These calculated values have been blurred a little, so none is exact

formula, space group, case, method, result
ordered zinc-blende SiGe, -, "interstitial potassium diffusion, +1 charge state", approximate r²SCAN, migration barrier in all three dimensions 1.6 eV
LaAlO3, R-3c, "Pd migration by the interstitial mechanism, rhombohedral, charge +2", approximate HSE, migration barrier in all three dimensions 3.58 eV
hexagonal BN, -, "interstitial silver diffusion, +1 charge state", approximate r²SCAN, migration barrier in the (0 0 1) plane 0.38 eV
rhombohedral LiTaO3, -, "interstitial nickel diffusion, +2 charge state, unpaired electrons: 2", approximate r²SCAN, migration barrier in the (0 0 1) plane 2.15 eV